Surrogate-model predictions for real and hypothetical materials.

Al(111) on SrF2(110) by ML-r²SCAN+rVV10 (remark: this method failed a lab check) -> work of interfacial separation per unit area 0.48 J/m^2
Nb(110) on Ti-ended TiB2(0001) (aluminium diboride structure) by ML-r²SCAN+rVV10 (remark: this method failed a lab check) -> work of interfacial separation per unit area 4.80 J/m^2
Fe(110) on polar orthorhombic hafnia-type HfO2(110) by ML-r²SCAN+rVV10 (remark: this method failed a lab check) -> work of interfacial separation per unit area 2.01 J/m^2
Ca(001) on V-terminated VB2(0001) by ML-r²SCAN+rVV10 (remark: this method failed a lab check) -> work of interfacial separation per unit area 2.10 J/m^2
Co(0001) on Y2Si2O7(111) by ML-r²SCAN+rVV10 (remark: this method failed a lab check) -> work of interfacial separation per unit area 1.06 J/m^2
Ir(001) on GaPO4(01−12) (berlinite structure) by ML-r²SCAN+rVV10 (remark: this method failed a lab check) -> work of interfacial separation per unit area 1.25 J/m^2
Pt(001) on Ni2Si(100) by ML-r²SCAN+rVV10 (remark: this method failed a lab check) -> work of interfacial separation per unit area 4.16 J/m^2
AgMg(110) on Bi2O3(−101) by ML-r²SCAN+rVV10 (remark: this method failed a lab check) -> work of interfacial separation per unit area 0.97 J/m^2
Pb(111) on V-terminated SrVO3(001) by ML-r²SCAN+rVV10 (remark: this method failed a lab check) -> work of interfacial separation per unit area 0.65 J/m^2
RuAl(110) on Pt-ended PtCoO2(0001) (delafossite structure) by ML-r²SCAN+rVV10 (remark: this method failed a lab check) -> work of interfacial separation per unit area 5.61 J/m^2
Pb(111) on ZrSi(111) (FeB structure) by ML-r²SCAN+rVV10 (remark: this method failed a lab check) -> work of interfacial separation per unit area 1.36 J/m^2
Ir(001) on MoB2(10−14) by ML-r²SCAN+rVV10 (remark: this method failed a lab check) -> work of interfacial separation per unit area 4.91 J/m^2
Ni(111) on WO3(001) (monoclinic tungsten trioxide structure) by ML-r²SCAN+rVV10 (remark: this method failed a lab check) -> work of interfacial separation per unit area 0.96 J/m^2
Pt(111) on RuB2(210) by ML-r²SCAN+rVV10 (remark: this method failed a lab check) -> work of interfacial separation per unit area 3.87 J/m^2
Ta(110) on TiO2-ended BaTiO3(001) (cubic perovskite structure) by ML-r²SCAN+rVV10 (remark: this method failed a lab check) -> work of interfacial separation per unit area 3.24 J/m^2
Al3Sc(111) on VN(110) by ML-r²SCAN+rVV10 (remark: this method failed a lab check) -> work of interfacial separation per unit area 3.06 J/m^2
Mo(110) on ZrSi(210) (FeB structure) by ML-r²SCAN+rVV10 (remark: this method failed a lab check) -> work of interfacial separation per unit area 3.95 J/m^2
W(110) on 4H-type SiC(10−10) by ML-r²SCAN+rVV10 (remark: this method failed a lab check) -> work of interfacial separation per unit area 4.19 J/m^2
Pt(001) on Hf-ended HfB2(0001) (aluminium diboride structure) by ML-r²SCAN+rVV10 (remark: this method failed a lab check) -> work of interfacial separation per unit area 6.35 J/m^2
Ru(0001) on Ti-terminated Ti3AlC2(0001) by ML-r²SCAN+rVV10 (remark: this method failed a lab check) -> work of interfacial separation per unit area 5.64 J/m^2
Pt3Sn(111) on La-terminated La2SiO5(010) by ML-r²SCAN+rVV10 (remark: this method failed a lab check) -> work of interfacial separation per unit area 0.98 J/m^2
Pb(111) on HfSiO4(101) by ML-r²SCAN+rVV10 (remark: this method failed a lab check) -> work of interfacial separation per unit area 0.67 J/m^2
In(101) on Mo-terminated Mo3Si(001) by ML-r²SCAN+rVV10 (remark: this method failed a lab check) -> work of interfacial separation per unit area 2.47 J/m^2
Sb(0001) on VC(001) by ML-r²SCAN+rVV10 (remark: this method failed a lab check) -> work of interfacial separation per unit area 0.61 J/m^2
Pt(111) on RhSi(001) by ML-r²SCAN+rVV10 (remark: this method failed a lab check) -> work of interfacial separation per unit area 3.84 J/m^2
Ba(110) on SrF2(111) by ML-r²SCAN+rVV10 (remark: this method failed a lab check) -> work of interfacial separation per unit area 0.38 J/m^2
NiAl(110) on K-terminated KMgF3(001) by ML-r²SCAN+rVV10 (remark: this method failed a lab check) -> work of interfacial separation per unit area 0.35 J/m^2
Zr(0001) on ZnO(11−20) by ML-r²SCAN+rVV10 (remark: this method failed a lab check) -> work of interfacial separation per unit area 3.20 J/m^2
La(111) on YOF(0001) by ML-r²SCAN+rVV10 (remark: this method failed a lab check) -> work of interfacial separation per unit area 0.68 J/m^2
Ce(111) on MoC(10−11) by ML-r²SCAN+rVV10 (remark: this method failed a lab check) -> work of interfacial separation per unit area 3.43 J/m^2
Ag(111) on LiYF4(101) by ML-r²SCAN+rVV10 (remark: this method failed a lab check) -> work of interfacial separation per unit area 0.38 J/m^2
Al(001) on α-cristobalite-type SiO2(111) by ML-r²SCAN+rVV10 (remark: this method failed a lab check) -> work of interfacial separation per unit area 0.55 J/m^2